Surrogate-model predictions

Calculations on monoclinic CdErI$_{4}$ (cadmium erbium iodide) (C2/m, no. 12) with ML-r2SCAN+D4 yield a rigidity modulus of 7.7 GPa.
Calculations on tetragonal Mn$_{3}$FeGe$_{3}$ (manganese iron germanide) (P4/nmm, no. 129) with ML-r²SCAN yield a rigidity modulus of 59 GPa.
Calculations on orthorhombic Tc$_{6}$W$_{2}$Au intermetallic (Cmcm, no. 63) with ML-r²SCAN yield a rigidity modulus of 123 GPa.
Calculations on rhombohedral Pb$_{2}$ZrUO$_{6}$ (lead zirconium uranium oxide) (R3m, no. 160) with ML-r²SCAN yield a rigidity modulus of 44.8 GPa.
With ML-r²SCAN, we obtain for La2Zn3Si9Ru5 (P21/m) a rigidity modulus of 87 GPa.
With ML-r²SCAN, we obtain for Zr4Mn6CoAs6 (C2/m) a rigidity modulus of 64 GPa.
Calculations on orthorhombic Ta$_{2}$SiO$_{7}$ (Cccm, no. 66) with ML-r2SCAN+rVV10 yield a rigidity modulus of 89 GPa.
With ML-r²SCAN, we obtain for rhombohedral Zn$_{6}$Al$_{7}$ intermetallic (R$\bar{3}$m, no. 166) a rigidity modulus of 22.2 GPa.
With ML-r²SCAN, we obtain for tetragonal MgAgGa$_{14}$ intermetallic (P4/mmm, no. 123) a rigidity modulus of 8.1 GPa.
With ML-r²SCAN, we obtain for tetragonal Ag$_{4}$Sn intermetallic (I4/m, no. 87) a rigidity modulus of 22.6 GPa.
With ML-GGA-PBEsol, we obtain for monoclinic Ba$_{2}$Pt$_{6}$SbP (C2/m, no. 12) a rigidity modulus of 29.6 GPa.
With ML-r²SCAN, we obtain for tetragonal HfNi$_{5}$C (hafnium nickel carbide) (P4/mmm, no. 123) a rigidity modulus of 80 GPa.
Calculations on rhombohedral NbNiRhTi intermetallic (R$\bar{3}$, no. 148) with ML-r²SCAN yield a rigidity modulus of 42.1 GPa.
Calculations on triclinic Gd$_{8}$Al$_{7}$AuO$_{24}$ (gadolinium aluminum gold oxide) (P$\bar{1}$, no. 2) with ML-r²SCAN yield a rigidity modulus of 104 GPa.
Calculations on triclinic BaSrAgGe$_{3}$ (barium strontium silver germanide) (P1, no. 1) with ML-r²SCAN yield a rigidity modulus of 31.4 GPa.
Calculations on Co2MnGa (P-3m1) with ML-r²SCAN yield a rigidity modulus of 89 GPa.
Calculations on triclinic Sr$_{4}$P$_{3}$Au$_{2}$Cl (P1, no. 1) with ML-r2SCAN+rVV10 yield a rigidity modulus of 28.4 GPa.
Calculations on triclinic Pb$_{3}$Fe$_{4}$O$_{12}$ (lead iron oxide) (P$\bar{1}$, no. 2) with ML-r2SCAN+rVV10 yield a rigidity modulus of 58 GPa.
With ML-r2SCAN+rVV10, we obtain for rhombohedral Rb$_{2}$CdSnCl$_{6}$ (rubidium cadmium tin chloride) (R$\bar{3}$, no. 148) a rigidity modulus of 10.3 GPa.
Calculations on orthorhombic Nd$_{2}$UO$_{6}$ (neodymium uranium oxide) (Pbcn, no. 60) with ML-r²SCAN yield a rigidity modulus of 54 GPa.
Calculations on orthorhombic LiSiON (Pca2$_{1}$, no. 29) with ML-r2SCAN+rVV10 yield a rigidity modulus of 88 GPa.
With ML-r²SCAN, we obtain for tetragonal K$_{3}$Be$_{5}$Ge$_{4}$Ir$_{4}$O$_{24}$ (P4/mmm, no. 123) a rigidity modulus of 88 GPa.
With ML-r2SCAN+rVV10, we obtain for CaAg2SiSe4 (I222) a rigidity modulus of 12.6 GPa.
With ML-r²SCAN, we obtain for tetragonal CsTlZnSnSe$_{4}$ (I$\bar{4}$2m, no. 121) a rigidity modulus of 11.6 GPa.